Machine-learning estimates, not calculations

ML-predicted r2SCAN+rVV10 run on FeRh (100)/Rb2TeCl6 (111) interface (remark: this method failed a lab check: work of separation) finished: work of separation = 1.88 J/m²
ML-predicted r2SCAN+rVV10 run on Dy (0001)/GaSe (0001) (P63/mmc) interface (remark: this method failed a lab check: work of separation) finished: work of separation = 1.55 J/m²
ML-predicted r2SCAN+rVV10 run on bcc W (111)/CaO2 (001) interface (remark: this method failed a lab check: work of separation) finished: work of separation = 6.71 J/m²
ML-predicted r2SCAN+rVV10 run on Ca3PN (110)/ZnO2H2 (001) interface finished: work of separation = 0.98 J/m²
ML-predicted r2SCAN+rVV10 run on CuTe (001)/cubic HfO2 (111) interface (remark: this method failed a lab check: work of separation) finished: work of separation = 0.32 J/m²
ML-predicted r2SCAN+rVV10 run on Cmcm NbB(010) on I4/mmm MoSi2(001) finished: work of separation = 5.12 J/m²
ML-predicted r2SCAN+rVV10 run on P63/mmc Mg(10-10) on P63mc AlN(0001)B (remark: this method failed a lab check: work of separation) finished: work of separation = 2.23 J/m²
ML-predicted r2SCAN+rVV10 run on P4/nmm ZrSiS(001) on Fm-3m RbF(100) (remark: this method failed a lab check: work of separation) finished: work of separation = 0.25 J/m²
ML-predicted r2SCAN+rVV10 run on TiGa3 (001)/MgTiO3 (01-12) interface (remark: this method failed a lab check: work of separation) finished: work of separation = 2 J/m²
ML-predicted r2SCAN+rVV10 run on TiN(001) on YTaO4(−111) (M′-fergusonite structure) (remark: this method failed a lab check: a work of adhesion's change between two substrates) finished: work of separation = 1.14 J/m²
ML-predicted r2SCAN+rVV10 run on Pmmn Cu3Al(001) on R-3m CuCrO2(11-20) (remark: this method failed a lab check: work of separation) finished: work of separation = 1.87 J/m²
ML-predicted r2SCAN+rVV10 run on BaSnO3 (100)/CoO (100) interface finished: work of separation = 2.73 J/m²
ML-predicted r2SCAN+rVV10 run on NaNO3 (0001)/Ca3VN3 (010) interface finished: work of separation = 0.8 J/m²
ML-predicted r2SCAN+rVV10 run on Ta2AlC (0001)/SrSnO3 (001) interface (remark: this method failed a lab check: work of separation) finished: work of separation = 3.81 J/m²
ML-predicted r2SCAN+rVV10 run on Pm-3m TiTc(110) on Im-3m Mo(111) finished: work of separation = 4.58 J/m²
ML-predicted r2SCAN+rVV10 run on PtTe2 (0001)/K2PtS2 (011) interface (remark: this method failed a lab check: work of separation) finished: work of separation = 0.36 J/m²